Machine-learning estimates, not calculations

compound, symmetry, case, method, result
ZnS (zinc sulfide), No. 216, "Ti_i migration, zinc-blende, +2 charge state", surrogate r²SCAN, migration barrier 1.12 eV
Sc2O3, Ia-3, "Sn migration by the interstitial mechanism, bixbyite, charge +4", ML-predicted r²SCAN, migration barrier 2.15 eV
SiC (silicon carbide), No. 186, "Ti_i migration, 4H, +4 charge state", ML-predicted r²SCAN, migration barrier 2.54 eV
CuAu-type InGaAs2, -, "Zn–Al defect pair (ZnGa–AlGa), long-range-ordered alloy", ML-estimated HSE06, pair binding energy for Al_Ga⁰ + Zn_Ga¹⁻ → (Al_Ga–Zn_Ga)¹⁻ (positive = bound) -0.02 eV